Neural-network predictions (not first-principles results).

According to ML-r2SCAN+rVV10 with HSE06 band edges, Im-3m Ta(110) on P-43m Cu3TaS4(110) (remark: this method failed a lab check) has a Schottky barrier height for electrons of 1.01 eV.

According to ML-r2SCAN+rVV10, the Sb(0001)/single-layer MoSSe (Se side down) contact has an unrelaxed work of separation W_sep of 0.24 J m-2.

At the ML-r2SCAN level, LiNbO2 (space group P63/mmc) (at 300 K) shows a phonon thermal conductivity of the isotopically pure crystal of 20.6 W m-1 K-1.

At the ML-r2SCAN+rVV10 level, amorphous As-S-Se (38 at.% S and 24 at.% Se, balance As) (remark: a learned potential made the glass) shows a Young modulus of 14.4 GPa.

At the ML-r2SCAN on a learned potential's paths level, diffusion of interstitial O in Co₂O₃S₂Sc₂ (space group Imm2, #44) (path: the easiest) shows a migration energy of 0.75 eV.

According to ML-r2SCAN, NbCo4Rh (space group F-43m) has a shear modulus of 89 GPa.

At the ML-r2SCAN level, C₂₁N₆V₆W₁₉ (space group Fdd2, #43) shows an estimated electronic band gap of 0.00 eV.

At the ML-r2SCAN with HSE06 band edges level, a Bi vacancy in Al₇AsBi₁₁Cs₁₂In (space group P2₁/m, #11) (remark: further charges may be stable) shows a (0/-) level relative to the valence band maximum of 1.11 eV.

At the ML-r2SCAN level, Cu₃Mg₂O₆Ta (space group P6₃/mcm, #193) shows an enthalpy of formation of -2.12 eV per atom.

According to ML-r2SCAN, amorphous titanium strontium tantalum oxide (Sr/(Ti+Sr+Ta) = 0.4, Ta/(Ti+Sr+Ta) = 0.1) (remark: a learned potential made the glass) has a DC dielectric constant of 17.9.

According to an ML model of a learned potential, amorphous Si83Al10Mg7 oxide has a mass density of 2.25 g/cc.

According to ML-r2SCAN, a neutral Sn vacancy in Ca4Sn2N (space group I41/amd) (Sn-rich) has a formation energy E_f of 2.28 eV.

According to ML-r2SCAN, amorphous Fe56P29Nb10La5 (remark: a learned potential made the glass) has a mass density of 6.81 g/cc.

According to ML-r2SCAN+rVV10, Ca₄F₆O₂ (space group Cmmm, #65) (remark: without LO-TO splitting) has a highest phonon wavenumber at q = 0 (without LO–TO splitting) of 742 cm^-1.

According to ML-HSE06, amorphous S-Ga-Ge-Sb-Si (18 at.% Ga, 13 at.% Ge, 7 at.% Sb and 5 at.% Si, balance S) (remark: a learned potential made the glass) has an estimated bandgap energy with band tails omitted of 2.68 eV.

At the ML-r2SCAN+rVV10 level, Cu₄S₁₁Sc₁₂ (space group P1̄, #2) shows an intraband plasma frequency of 2.52 eV.

At the ML-r2SCAN with HSE06 band edges level, Mg substituting for Cu in CuAu-ordered copper aluminium disulphide (remark: further charges may be stable) shows a (0/-) level relative to the valence band maximum of 2.65 eV.

At the ML-r2SCAN+rVV10 level, Cl₂Pb₂S (space group Cmcm, #63) shows an estimated electronic band gap of 2.09 eV.

According to ML-HSE06, nchwaningite (Mn₂SiO₃(OH)₂·H₂O) has an optical permittivity ε_opt of 2.79.

According to ML-r2SCAN+rVV10, a (0 1 0)-oriented AlLiO₂ surface (space group Cmc2₁, #36) has an ionization potential (IP) of 6.36 eV.

According to ML-r2SCAN, BaTa2P (space group Cmcm) has a shear modulus of 33.0 GPa.

According to ML-HSE06, IK₂MgSb (space group P4/nmm, #129) has an estimated electronic band gap of 1.86 eV.

At the ML-r2SCAN level, the TiS/ZnS(110) contact shows an areal energy density of the interface of 0.52 J m-2.

According to ML-r2SCAN+rVV10 with HSE06 band edges, a MgF₂(110) [P4₂/mnm]/AlAs(100) [F4̄3m] stack has a ΔE_v (film relative to the substrate) of -6.41 eV.